# Learned estimates of DFT results for real and hypothetical materials (not calculations)

With ML-r2SCAN, we obtain for the (110) surface plane of SnCoLi2S4 (No. 121) (from the bulk band edges) an ionization potential of 6.1 eV. With ML-HSE06, we obtain for the (101) surface plane of MgCaF4 (No. 88) (from the bulk band edges) an ionization potential of 9.5 eV.